{"compound": "Sm2Cu3O6", "space_group": "Cmm2, No. 35", "method": "ML-r2SCAN+U+rVV10", "remark": "4f moments left out", "ferromagnetic stabilization energy relative to the lowest competing magnetic order [meV per magnetic atom]": -80}